Surrogate-model predictions

compound	method	remark	ideal work of separation [J/m²]
film of tetragonal FePt(101) on cubic Cu₃Au(111)	ML-predicted r²SCAN+rVV10	-	3.5
film of cubic InAs(110) on α-Ge₃N₄(10-10)	ML-predicted r²SCAN+rVV10	-	1.5
Fm-3m Cu(110) on P6/mmm ThNi2(0001)	ML-predicted r²SCAN+rVV10	-	3.8
film of hexagonal YGa₂(10-11) on rhombohedral RbLuSe₂(0001)	ML-predicted r²SCAN+rVV10	this method failed a lab check: work of separation	0.3
film of CaCu5-type YCo₅(0001) on cubic Rb₂Se(111)	ML-predicted r²SCAN+rVV10	this method failed a lab check: work of separation	0.7
film of hexagonal MnBi(10-10) on hexagonal MoN(10-10)	ML-predicted r²SCAN+rVV10	-	1.5
film of hexagonal ScB₂(11-20) on orthorhombic GeS(100)	ML-predicted r²SCAN+rVV10	this method failed a lab check: work of separation	1.5
Pm-3m LaPd3(110) on Fm-3m Al(100)	ML-predicted r²SCAN+rVV10	-	3.7
film of rhombohedral Sb(0001) on cubic GaP(111)B	ML-predicted r²SCAN+rVV10	this method failed a lab check: work of separation	0.6
film of orthorhombic SrRuO₃(010) on cubic ScPt(110)	ML-predicted r²SCAN+rVV10	-	4.3
film of hexagonal Ti₂AlC(0001) on hexagonal NiAs(10-11)	ML-predicted r²SCAN+rVV10	-	4.5
film of α-Pt₂Si(112) on trigonal CaMg₂As₂(10-11)	ML-predicted r²SCAN+rVV10	this method failed a lab check: work of separation	1.4